Output of a DFT surrogate for materials that may not exist

formula, theory, remark, Schottky barrier to the valence band [eV]
film of cubic ScAs(100) on cubic K₂O(111), ML-r²SCAN+rVV10 with HSE06 band edges, this method failed a lab check, 0.7
film of tetragonal TiH₂(101) on cubic BAs(110), ML-r²SCAN+rVV10 with HSE06 band edges, this method failed a lab check, 0.5
film of α2-Ti₃Al(0001) on orthorhombic SrHfO₃(010), ML-r²SCAN+rVV10 with HSE06 band edges, this method failed a lab check, 4.4
film of rhombohedral Bi₄Se₃(0001) on tetragonal Sr₄P₂O(110), ML-r²SCAN+rVV10 with HSE06 band edges, this method failed a lab check, 0.3